Predictions of a model fitted to DFT for known or invented materials (not calculations)

Ni4GaGe [Cmcm] by ML-r²SCAN => elastic constant (C44) 86.8 GPa
MnAg12Sb2As2Se14 [P63] by ML-r²SCAN => elastic constant (C44) 11.0 GPa
Ag1 O6 V2 [C2/m] by ML-r²SCAN => elastic constant (C44) 34.2 GPa
Ba5Sr5BiSbPt4 [I4/mcm] by ML-r²SCAN => elastic constant (C44) 17.2 GPa
Ga2 Mg3 Ni1 Ti2 Zn3 [P4mm] by ML-r²SCAN => elastic constant (C44) 65.4 GPa
Ca5Rh2 [C2/c] by ML-r²SCAN => elastic constant (C44) 20.2 GPa
Cu2 Fe1 Sc8 [C2/m] by ML-r²SCAN => elastic constant (C44) 44.0 GPa
Cr4 Zn1 [I4/m] by ML-r²SCAN => elastic constant (C44) 115.2 GPa
Ca2 In1 Si1 [C2] by ML-r²SCAN => elastic constant (C44) 30.0 GPa
O6 Rh1 Sr1 Ti1 [P312] by ML-r²SCAN => elastic constant (C44) 41.0 GPa
Ca1 Ni1 O10 P2 V1 [Cm] by ML-r2SCAN+U => elastic constant (C44) 52.8 GPa
Au3 Ga1 Ni2 [P-3m1] by ML-r²SCAN => elastic constant (C44) 26.5 GPa
Ba2 Cu1 Fe2 O6 [C2/m] by ML-r²SCAN => elastic constant (C44) 32.6 GPa
La3In6Si12B4Mo3 [I-42m] by ML-r²SCAN => elastic constant (C44) 64.4 GPa
O1 S2 Sn3 [P-3m1] by ML-r2SCAN+rVV10 => elastic constant (C44) 19.7 GPa
LaAg2GaGe [I4mm] by ML-r²SCAN => elastic constant (C44) 52.0 GPa